{"compound": "RhO2 on InP(110)", "method": "ML-r2SCAN meta-GGA", "interface energy E_int [J m-2]": -3.70}
{"compound": "Ta5Sb4 on a SiGe(110) substrate", "method": "ML-r2SCAN meta-GGA", "interface energy E_int [J m-2]": 1.01}